Values estimated by a neural network for possibly hypothetical materials

ZnNiSnO4 (space group Imma) was studied in ML-r2SCAN+U and HSE06, where its ion-clamped dielectric constant equals 3.92. Within ML-HSE06, Li3ScIn2Te4S2 (space group R3m) is found to have an ion-clamped dielectric constant of 6.87. Within ML-r2SCANh, CYO2 (space group P6_3/mmc) is found to have an ion-clamped dielectric constant of 3.71. K2UNpS6 (space group P-43m) was studied in ML-r2SCAN and r2SCAN+rVV10, where its ion-clamped dielectric constant equals 8.7. Within ML-r2SCAN, Lu2Zn2O5 (space group P2/m) is found to have a r2SCAN electronic dielectric constant of 3.95. Within ML-r2SCAN and r2SCAN+rVV10, Hg2GeSe4 (space group I-4) is found to have an ion-clamped dielectric constant of 9.3. Within ML-HSE06, KLiBeH4 (space group Pnma) is found to have an ion-clamped dielectric constant of 2.76. MgWSiO6 (space group P312) was studied in ML-HSE06, where its ion-clamped dielectric constant equals 4.03. Within ML-r2SCAN+U and HSE06, Ba2CaYCo8O14 (space group P1) is found to have an ion-clamped dielectric constant of 4.51. Within ML-HSEsol, Lu(SH)S (space group I4/m) is found to have an ion-clamped dielectric constant of 4.88. Within ML-r2SCANh, ScGa7P8 (space group F-43m) is found to have an ion-clamped dielectric constant of 9.0. Fe9CrO12(BO3)2 (space group P1) was studied in ML-HSE06, where its ion-clamped dielectric constant equals 4.72.